Estimates for ideal, clean interfaces

Sc₂C (01-11) (P-3m1)/MnTe (10-10) (P6₃/mmc) interface / ML-predicted r2SCAN+rVV10 (remark: this method failed a lab check: work of separation) / W_sep 1.36 J/m2
C2/c Cu6Sn5(100) on Fm-3m K2SnCl6(110) / ML-predicted r2SCAN+rVV10 (remark: this method failed a lab check: work of separation) / W_sep 0.35 J/m2
K₂Se (111) (Fm-3m)/BiOCl (001) (P4/nmm) interface / ML-predicted r2SCAN+rVV10 / W_sep 0.22 J/m2
Ni (110) (Fm-3m)/ZnTe (100) (F-43m) interface / ML-predicted r2SCAN+rVV10 (remark: this method failed a lab check: work of separation) / W_sep 1.77 J/m2
CrO₂ (100) (P4₂/mnm)/Sn (101) (I4₁/amd) interface / ML-predicted r2SCAN+rVV10 / W_sep 1.15 J/m2
HoAs (100) (Fm-3m)/Al₅C₃N (0001) (P6₃/mmc) interface / ML-predicted r2SCAN+rVV10 (remark: this method failed a lab check: work of separation) / W_sep 0.76 J/m2
YbIn (111) (Pm-3m)/Re (10-10) (P6₃/mmc) interface / ML-predicted r2SCAN+rVV10 / W_sep 3.16 J/m2
CuPd (110)/B-terminated AlB₂ (0001) interface / ML-predicted r2SCAN+rVV10 (remark: this method has passed no lab check, and failed one on pairs that react) / W_sep 3.29 J/m2
ZnTe (110) (F-43m)/RbLaS₂ (10-14) (R-3m) interface / ML-predicted r2SCAN+rVV10 / W_sep 0.43 J/m2
Fm-3m Au(110) on F-43m GaSb(110) / ML-predicted r2SCAN+rVV10 (remark: this method failed a lab check: work of separation) / W_sep 1.5 J/m2
In₂Ge₂O₇ (111) (C2/m)/SrTe (100) (Fm-3m) interface / ML-predicted r2SCAN+rVV10 / W_sep 0.79 J/m2
CrB (021) (Cmcm)/HfSiO₄ (110) (I4₁/amd) interface / ML-predicted r2SCAN+rVV10 (remark: this method failed a lab check: work of separation) / W_sep 2.04 J/m2
Ir₂Si (010) (Pnma)/FeCo (110) (Pm-3m) interface / ML-predicted r2SCAN+rVV10 / W_sep 4.44 J/m2
HfSi (110) (Pnma)/AlSb (110) (F-43m) interface / ML-predicted r2SCAN+rVV10 (remark: this method failed a lab check: work of separation) / W_sep 1.43 J/m2
LaRh₂ (110) (Fd-3m)/AlSb (110) (F-43m) interface / ML-predicted r2SCAN+rVV10 (remark: this method failed a lab check: work of separation) / W_sep 2.17 J/m2
ScSe (100) (Fm-3m)/ZnSe (100) (F-43m) interface / ML-predicted r2SCAN+rVV10 (remark: this method failed a lab check: work of separation) / W_sep 1.06 J/m2
Pt₂Ge (10-10) (P-62m)/TiSi (001) (Pnma) interface / ML-predicted r2SCAN+rVV10 / W_sep 3.82 J/m2
La (0001) (P6₃/mmc)/ZrN (100) (Fm-3m) interface / ML-predicted r2SCAN+rVV10 / W_sep 2.09 J/m2
Ta₂B (101) (I4/mcm)/WB (001) (I4₁/amd) interface / ML-predicted r2SCAN+rVV10 / W_sep 4.91 J/m2
Ni₃P (110) (I-4)/NbC (100) (Fm-3m) interface / ML-predicted r2SCAN+rVV10 / W_sep 2.27 J/m2
P63/mmc Ti2GaN(0001) on R-3m TlBiS2(01-12) / ML-predicted r2SCAN+rVV10 (remark: this method failed a lab check: work of separation) / W_sep 2.82 J/m2
LaTaO₄ (100) (P2₁/c)/Rb₂Se (110) (Fm-3m) interface / ML-predicted r2SCAN+rVV10 / W_sep 0.93 J/m2
Pm-3m Ti3InN(111) on R-3m B13C2(01-12) / ML-predicted r2SCAN+rVV10 / W_sep 4.87 J/m2
MgWO₄ (010) (P2/c)/Li₂Te (110) (Fm-3m) interface / ML-predicted r2SCAN+rVV10 / W_sep 0.4 J/m2
CoAl (110) (Pm-3m)/CuInSe₂ (110) (I-42d) interface / ML-predicted r2SCAN+rVV10 (remark: this method failed a lab check: work of separation) / W_sep 1.74 J/m2
ZnO₂H₂ (001) (P2₁2₁2₁)/B₆O (10-11) (R-3m) interface / ML-predicted r2SCAN+rVV10 / W_sep 2.81 J/m2
TaB₂ (10-12) (P6/mmm)/Yb (100) (Fm-3m) interface / ML-predicted r2SCAN+rVV10 / W_sep 2.6 J/m2
RbSmO₂ (0001) (R-3m)/BeSe (111)A (F-43m) interface / ML-predicted r2SCAN+rVV10 / W_sep 0.45 J/m2
P-31m Ta2N(0001) on P-3m1 ZrSe2(0001) / ML-predicted r2SCAN+rVV10 (remark: this method failed a lab check: work of separation) / W_sep 1.98 J/m2
Y(0001) on SrF2(110) (fluorite structure) / ML-predicted r2SCAN+rVV10 (remark: this method failed a lab check: a work of adhesion's change between two substrates) / W_sep 0.82 J/m2
I41md NbAs(101) on P6/mmm MgB2(10-11) / ML-predicted r2SCAN+rVV10 / W_sep 2.06 J/m2
Ru (10-10) (P6₃/mmc)/Po (100) (Pm-3m) interface / ML-predicted r2SCAN+rVV10 / W_sep 2.57 J/m2